Values estimated by a neural network for materials that may not exist (not simulated directly):

melt-quenched amorphous (HfO$_{2}$)$_{0.69}$(ZrO$_{2}$)$_{0.19}$(TiO$_{2}$)$_{0.12}$ | ML-r²SCAN+rVV10 (remark: a learned potential made the glass) | Young's modulus 146 GPa
2L-HfTe$_{2}$ | ML-r²SCAN+rVV10 (remark: this method failed a lab check) | work of separation 0.310 J/m²